Estimated by a model fitted to DFT

Compound & Symmetry & System & Method & Remark & Result \\
\hline
wurtzite AlN & - & Mg_Al-Na_i pair & estimated HSE06 & - & energy lowering upon pairing, Mg_Al(0) + Na_i(+1) → Mg_Al–Na_i(+1) 0.3 eV \\
beta-Ga2O3 & - & Ni_i defect immediately neighbouring a single Zn atom replacing Ga & ML-predicted HSE06 & shallow levels aren't counted & transition level above valence band (+2/+1) 0.22 eV \\
monoclinic HfO2 & - & F interstitial and an interstitial Co atom on neighbouring sites & surrogate HSE06 & - & pair binding energy for a Fermi level at mid-gap 0.73 eV \\
HfSiO4 & I41/amd & Ag migration by the interstitial mechanism, zircon-type, charge +2 & ML-predicted HSE06 & - & rate-limiting migration barrier 0.29 eV \\
α-quartz SiO2 & - & substitutional C on the Si site paired with N at an interstitial site at nearest-neighbour distance & ML-predicted HSE06 & - & binding energy with the Fermi level at mid-gap 1.27 eV \\
4H-SiC & - & B_C-Ga_C complex & ML-predicted HSE06 & - & equilibrium binding energy at mid-gap 0.06 eV \\
wurtzite ZnO & P63mc & V_O-N_i complex & ML-HSE06 & shallow levels aren't counted & ε(+2/+1) referenced to the valence band edge 0.27 eV \\
zinc-blende GaAs & - & Al on the Ga sublattice immediately neighbouring Si on the Ga sublattice & estimated HSE06 & - & binding energy (positive if they attract) (Fermi level at mid-gap) -0.02 eV \\
diamond-cubic Ge & - & nearest-neighbour pair of an extra Ge atom between lattice sites and substitutional Sn on the Ge site & ML-estimated HSE06 & - & binding energy (Fermi level at the conduction band's bottom) 0.07 eV \\
monoclinic ZrO2 & - & single Mg atom replacing Zr adjacent to W occupying one Zr site & estimated HSE06 & - & binding energy (positive if they attract) (Mg_Zr(0) + W_Zr(+2) → Mg_Zr–W_Zr(+2)) 0.32 eV \\
cubic diamond (C) & - & complex of the C monovacancy and the B_C substitutional defect at nearest-neighbour separation & ML-HSE06 & shallow levels aren't counted & 0/-1 thermodynamic level (from VBM) 1.56 eV \\
zinc-blende InP & - & nearest-neighbor pair of an extra, interstitial beryllium atom and phosphorus at an indium site & estimated HSE06 & - & binding energy of the 0 complex 1.61 eV \\
zinc-blende GaSb & F-43m & B in place of one Ga atom next to I substituting for Sb & ML-HSE06 & - & reaction energy gain for B_Ga(0) + I_Sb(+2) → B_Ga–I_Sb(+2) -0.06 eV \\
InGaZnO4 & P2/m & Al_In-Mg_In complex, an ordered alloy & ML-predicted HSE06 & - & pair binding energy at total charge 0 0.14 eV \\
β-Si3N4 & P63/m & nearest-neighbor pair of an Al_Si substitution and substitutional Al on the Si sublattice & surrogate HSE06 & shallow levels aren't counted & ε(0/-1) above the valence band maximum 0.67 eV \\
orthorhombic Si2N2O & - & Re-on-Si substitution in the first coordination shell of the O monovacancy & surrogate HSE06 & - & binding energy (positive if they attract) (Fermi level at the conduction band's bottom) 1.27 eV \\